Machine-learning estimates, not calculations

Formula; Functional; Remark; Work of interfacial separation [J m⁻²]
BaMoO3 (100) on top of CuInO2 (01-12); ML-estimated r2SCAN+rVV10; this method failed a lab check: work of separation; 1.3
HfB2 (11-20) on top of Ir3Si (001); ML-estimated r2SCAN+rVV10; -; 5.1